# ML estimates for real and hypothetical materials

[ML-r2SCAN meta-GGA] Zn₃Ca₅ (#123): Young's modulus = 46.9 GPa
[ML-r2SCAN meta-GGA] CrLiKO₄ (#159): largest longitudinal g = 149 mV m/N
[ML-r2SCAN meta-GGA] IrRhSr₂O₆ (#14): elastic constant (C12) = 143 GPa
[ML-r2SCAN+rVV10] Sn₅KSc₃ (#193): reflectance (650 nm) = 56.7 %
[ML-r2SCAN+SOC] AlNaK₂H₆ (#166): conduction spin splitting = 0.0 meV
[ML-r2SCAN+rVV10 shifted to the HSE06 gap] Li4Cu2SbAsS8 (P-4): birefringence at long wavelengths = 0.082
[ML-r2SCAN meta-GGA] BaCaSi (P-62m): absorption of a small sphere in water (700 to 1350 nm) = 2.44 μm²/μm³
[ML-r2SCAN+U+rVV10] Cr₃SF₁₁ (#1): Curie Weiss temperature = -7 K
[ML-r2SCAN+rVV10] Sb₂S₃ (#144): Debye temperature = 171 K
[ML-r2SCAN shifted to the HSE06 gap] NbTiYO₆ (#163): direct absorption at 589 nm = 0.0 per μm
[ML-r2SCAN+rVV10] CuAlTiO4 (I-4): zero point energy = 72.2 meV/atom
[ML-r2SCAN meta-GGA] ZrHfC (#74): reflectance (650 nm) = 50.2 %